Within ML-r2SCAN shifted to the HSE06 gap, Na3BeAlSi2O8 (P21212) is found to have a long-wavelength refractive index of 1.531.